Machine-learning estimates, not calculations

Im-3m Ta(100) on Pm-3m TmMg(100)
functional: estimated r2SCAN+rVV10
work of separation: 3.02 J/m²

Ta2B(001)/Mo2GaC(0001) stack
functional: estimated r2SCAN+rVV10
work of separation: 5.79 J/m²

HfSi(210)/BeSe(100) stack
functional: estimated r2SCAN+rVV10
remark: this method failed a lab check: work of separation
work of separation: 1.36 J/m²

Pnma Cr3C2(001) on Cmcm NiB(110)
functional: estimated r2SCAN+rVV10
work of separation: 4.28 J/m²

TmAu(110)/GdScO3(001) stack
functional: estimated r2SCAN+rVV10
remark: this method failed a lab check: work of separation
work of separation: 1.77 J/m²

Ti(0001)/Ge(110) stack
functional: estimated r2SCAN+rVV10
remark: this method failed a lab check: work of separation
work of separation: 3.3 J/m²

Ti5Al2C3(0001)/Zr2Ni(101) stack
functional: estimated r2SCAN+rVV10
work of separation: 3.59 J/m²

WB2(0001)/ZrTe5(010) stack
functional: estimated r2SCAN+rVV10
work of separation: 1.98 J/m²